- LiGaTe2 (I-42d), Ga on Te's site: ML-r²SCAN+rVV10 with HSE06 band edges (remark: further charges may be stable) transition level above valence band (+1/0) 1.05 eV
- Pt2TiIn(331) (Fm-3m, No. 225): ML-r2SCAN meta-GGA work function 4.47 eV
- a-Si9Se20S71: ML-r²SCAN with HSE06's shift (remark: a learned potential made the glass; this method failed a lab check) estimated Tauc gap 2.14 eV
- Ho3Cu3Sb4 (I-43d), Ho migration by the interstitial mechanism, charge: 3, path: the easiest: ML-HSE06 on a learned potential's paths migration barrier 1.45 eV
- amorphous SiO2/HfO2 gate stack with 50% C–50% In oxide dipole layer: ML-r2SCAN meta-GGA (remark: a learned potential made the glass; this method failed a lab check; the HfO2 is largely crystalline) threshold shift -0.242 V
- In4Si (P-43m, No. 215): ML-r2SCAN meta-GGA estimated band gap 0.00 eV
- Li3MoO5 (R-3m, No. 166): ML-HSE06 hybrid DFT estimated band gap 3.65 eV
- single-layer MoSSe (Se side down)/Cu3Au(111): ML-r²SCAN+rVV10 unrelaxed work of separation 0.75 J/m²
- C16H10ClI3O2Zn (P2_1/m, No. 11): ML-r²SCAN+rVV10 hole mass 3.5 m_e
- β-(In0.25Ga0.75)2O3/β-Al0.75In0.25GaO3 heterojunction, coherently strained to (010)-oriented β-Al1.5In0.5O3: an ML model of a dielectric-dependent hybrid with spin–orbit coupling (remark: this method failed a lab check) electron barrier from the first layer into the second 1.04 eV
- Mn15Nb6Al16Ga21 (C2, No. 5): ML-DFT (PBEsol) bulk modulus 144 GPa
- Pt9Al2Sb (P2_1, No. 4): ML-r2SCAN meta-GGA plasma frequency 2.41 eV
- crystalline MoNbC2/amorphous ZrO2 interface, interfacial oxygen 2 nm⁻²: ML-r2SCAN meta-GGA (remark: a learned potential made the glass; this method failed a lab check) effective work function 4.16 eV
- MgRh2S4 (Fd-3m, No. 227), for T = 300 K: ML-r2SCAN meta-GGA isotopically pure lattice thermal conductivity 23.9 W/(m K)
- In3CrS6 (R3, No. 146): ML-r²SCAN+rVV10 bulk modulus 88 GPa
- HfTi7 (Im-3m): ML-r2SCAN meta-GGA shear modulus 34.3 GPa